# Estimates from a network trained on simulations

Sc2Zn3Al3 [Amm2] / ML-r2SCAN / resistivity at 300 K: 17 μΩ cm
Zr2TcTl [Fm-3m], (100)-oriented surface / ML-r2SCAN / work function: 3.7 eV
TiTa5Cr4 [P4/mmm] / ML-r2SCAN / plasma frequency: 4.8 eV
Pm-3n Mo3Ge(100) on Pnnm RuSb2(010) / ML-r2SCAN+rVV10 with HSE06 band edges (remark: this method failed a lab check) / electron barrier: -0.1 eV
non-crystalline Ti0.53Si0.41Mg0.06O1.94 / ML-r2SCAN (remark: a learned potential made the glass) / formation energy: -2.9 eV/atom
RuSb2 (110) [Pnnm] grown on NbC (100) [Fm-3m] / ML-r2SCAN+rVV10 (remark: this method failed a lab check) / work of separation: 1.2 J/m²
SrAuSn2 [Cmcm] / ML-r2SCAN / plasma frequency: 4.3 eV
Pt2Si (112) [I4/mmm] deposited on Li3P (10-10) [P63/mmc] / ML-r2SCAN+rVV10 with HSE06 band edges (remark: this method failed a lab check) / electron barrier: 0.2 eV